Machine-learning estimates for materials that may not exist

At the ML-r2SCAN+rVV10 level, P41212 SiO2(100) on a R-3m RbPrSe2(0001) substrate, lattice match 3 (remark: this method failed a lab check) shows a work of separation of 0.97 J/m².
According to ML-DD-RSH-CAM, Li on Zn's site in ZnGa2O4 (Fd-3m) (remark: further charges may be stable) has a transition level above valence band (0/-1) of 1.82 eV.
At the ML-r²SCAN level, orthorhombic AgAsS4Sn (#74) (temperature: 300 K) shows an isotopically pure lattice thermal conductivity of 1.23 W/(m K).
According to ML-r2SCAN+rVV10, tetragonal AlLa5O4(110) surface (#87) has a surface energy of 1.08 J/m².